Approximate values from a learned model for possibly hypothetical materials (not calculations)

When Y15Tb15Ca2Si32 in P42/mmc is calculated with ML-r2SCAN, the lowest plasmon frequency is 15.3 eV.

We ran ML-r2SCAN on Re2Ga2Mn6B5 in P42/mcm and found that its ε″ (interband, 2 eV) is 23.4.

When Cr3Ti2BaB2O14 in Pmm2 is calculated with ML-HSE06, the index of refraction is 2.26.

We ran ML-r2SCAN on ScRh4WGa2 in P4/mmm and found that its volume-specific absorption cross-section σ_abs/V of a small sphere in H₂O (700–1350 nm) is 4.59 μm²/μm³.